# Estimates from a network trained on simulations for real and hypothetical materials

When cubic In₄SbP₃ [P4̄3m] is calculated with ML-r2SCAN+rVV10, the direction-averaged coefficient of linear thermal expansion (CLTE) at 300 K is 4.9 ppm/°C.
We ran ML-r2SCAN, quasi-harmonic to first order on rhombohedral Cu₉Ni₃Ti [R32] and found that its direction-averaged linear expansion coefficient αL(300 K) computed with the r2SCAN functional is 13.2 ppm/°C.
We ran ML-r²SCAN on tetragonal Y₂Ge₂O₇ [P4₃2₁2] and found that its direction-averaged coefficient of linear thermal expansion (CLTE) at 300 K is 4.2 ppm/°C.
We ran ML-r2SCAN, quasi-harmonic to first order on cubic Cr₃Al₃SSi [Ia3̄] and found that its direction-averaged linear expansion coefficient αL(300 K) computed with the r2SCAN functional is 12.6 ppm/°C.
We ran ML-r²SCAN on tetragonal Au₄TaTi [P4/mmm] and found that its direction-averaged coefficient of linear thermal expansion (CLTE) at 300 K is 11.6 ppm/°C.
We ran ML-r2SCAN, quasi-harmonic to first order on monoclinic AgCrScZr [C2] and found that its direction-averaged linear expansion coefficient αL(300 K) computed with the r2SCAN functional is 11.9 ppm/°C.
We ran ML-r²SCAN on hexagonal P [P6₃/mmc] and found that its direction-averaged coefficient of linear thermal expansion (CLTE) at 300 K is 9.9 ppm/°C.
When LiPbCl3 [R3c] is calculated with ML-r2SCAN+rVV10, quasi-harmonic to first order, the direction-averaged linear expansion coefficient αL(300 K) computed with the r2SCAN functional is 28.5 ppm/°C.
When cubic Li₂NaSb [Fm3̄m] is calculated with ML-r²SCAN, the direction-averaged coefficient of linear thermal expansion (CLTE) at 300 K is 33.0 ppm/°C.
We ran ML-r2SCAN, quasi-harmonic to first order on Zr3Ni4As4 [Pm] and found that its direction-averaged linear expansion coefficient αL(300 K) computed with the r2SCAN functional is 10.6 ppm/°C.
We ran ML-r2SCAN, quasi-harmonic to first order on cubic AlPt₄Zr [F4̄3m] and found that its direction-averaged linear expansion coefficient αL(300 K) computed with the r2SCAN functional is 10.9 ppm/°C.
We ran ML-r2SCAN, quasi-harmonic to first order on PPd7Ga2 [I4/mmm] and found that its direction-averaged linear expansion coefficient αL(300 K) computed with the r2SCAN functional is 13.0 ppm/°C.
We ran ML-r²SCAN on tetragonal Mn₂P₁₀Ir [I4/mmm] and found that its direction-averaged coefficient of linear thermal expansion (CLTE) at 300 K is 7.2 ppm/°C.
When monoclinic Rh₉PtFe₄Nb₆Ta₂ [P2₁] is calculated with ML-r2SCAN, quasi-harmonic to first order, the direction-averaged linear expansion coefficient αL(300 K) computed with the r2SCAN functional is 7.9 ppm/°C.
We ran ML-r²SCAN on orthorhombic W₃Mg₄Ba₂O₁₂ [Fmm2] and found that its direction-averaged coefficient of linear thermal expansion (CLTE) at 300 K is 7.9 ppm/°C.
When rhombohedral Mg₃B₂₀ [R3m] is calculated with ML-r2SCAN, quasi-harmonic to first order, the direction-averaged linear expansion coefficient αL(300 K) computed with the r2SCAN functional is 4.8 ppm/°C.